Within ML-r2SCAN meta-GGA, Y2Co2Ga (space group Immm) is found to have a width of the hyperbolic frequency range of 0.000 eV. Within ML-r2SCAN meta-GGA, SrNiPdGa₂ (space group I4̄m2, no. 119) is found to have a largest intraband plasma frequency of 5.49 eV. The (001) surface plane of BaCuO₂(O₂) (space group P1̄, no. 2) was studied in ML-r2SCAN meta-GGA, where its estimated surface band gap equals 0.95 eV. Within ML-r2SCAN meta-GGA, Ba₂CaZn₇ (space group P4̄m2, no. 115) is found to have a daylight transmittance of a 10 nm film of 34.6 %. HfFe₆SiPd₈Pt₃ (space group Cmmm, no. 65) was studied in ML-r2SCAN meta-GGA, where its B equals 191 GPa. Rb₃Na₃I₅F (space group C2/m, no. 12) was studied in ML-r2SCAN shifted to the HSE06 gap + SOC, where its real part of the complex refractive index at 589 nm equals 1.78. SrAg2Al2 (space group Pbam) was studied in ML-r2SCAN meta-GGA, where its reflectivity at 650 nm equals 61.7 %. ZrIn(BO₃)₂ (space group P1̄, no. 2) was studied in ML-r2SCAN+U, where its highest Γ-point LO phonon wavenumber equals 1446 cm^-1. Within ML-r2SCAN meta-GGA, BaScBSe₄ (space group P2₁/m, no. 11) is found to have a V/N of 24.1 Å3/atom. Within ML-r2SCAN meta-GGA, LuH3 (space group Pm-3n) is found to have a D(E_F) of 0.0264 per eV per atom. Hf2Zr4Zn9Pd3 (space group Cm) was studied in ML-r2SCAN meta-GGA, where its interband contribution to ε_2 at 3 eV equals 11.7. AmMg₂Be₄F₁₄ (space group C2/m, no. 12) was studied in ML-r2SCAN + SOC, where its spin splitting of the valence band equals 0.01 meV. Within ML-r2SCAN meta-GGA, AgZr₄(GdO₄)₆(001) (space group P1̄, no. 2) is found to have a filled surface-state level above E_v of 0.215 eV. Mo₂Rh₃In₂ (space group R3̄m, no. 166) was studied in ML-r2SCAN meta-GGA, where its estimated energy gap including spin-orbit interaction equals 0.00 eV. Ta₂NbCo (space group P4/mmm, no. 123) was studied in ML-r2SCAN meta-GGA, where its logarithmic derivative of the magnetic moment with respect to volume equals 1.93. Within ML-r2SCAN meta-GGA, W₄MnGe₂ (space group Cmmm, no. 65) is found to have a saturation magnetic polarisation J_s of 0.002 T.